Estimated by a model fitted to DFT

## Al2O3 [R-3c], arsenic migration by the interstitial mechanism, corundum, charge +3
ML-predicted r2SCAN results
diffusion barrier: 2.83 eV

## AlN [P63mc], interstitial Ag diffusion, wurtzite, charge 0
ML-estimated r2SCAN results
energy barrier for diffusion (excluding formation): 0.72 eV

## monoclinic HfO2 [P21/c], interstitial vanadium diffusion, neutral
surrogate r2SCAN results
migration barrier: 2.59 eV

## LaAlO3, Br(i) in the +1 charge state, rhombohedral
ML-estimated r2SCAN results
migration barrier: 1.56 eV

## rutile GeO2 [#136], diffusion of interstitial vanadium, charge state +3
ML-predicted r2SCAN results
migration barrier: 1.17 eV

## AlAs [F-43m], tantalum migration by the interstitial mechanism, zinc-blende, charge +1
surrogate r2SCAN results
migration enthalpy: 1.77 eV

## zinc-blende InP, +3 state of Re atom at an interstitial site
ML-predicted r2SCAN results
migration barrier: 1.55 eV

## InGaZnO4 [P2/m], Ar in interstitial configuration [0], ordered crystalline
ML-predicted HSE06 results
migration barrier: 1.05 eV

## Si [Fd-3m], interstitial gold diffusion, diamond-cubic, charge -1
surrogate HSE06 results
hopping barrier for long-range diffusion: 0.65 eV

## CaF2, 0 state of the interstitial Pt atom, fluorite-type
ML-HSE06 results
migration barrier: 1.11 eV

## zinc-blende ZnTe, Re(Zn) diffusing via V(Zn) in charge state 0
ML-estimated HSE06 results
energy barrier for diffusion (excluding formation): 1.92 eV

## In2O3 [Ia-3], vacancy-assisted Mo on In sites (with V_In), q = 0, bixbyite
ML-predicted r2SCAN results
migration enthalpy: 3.16 eV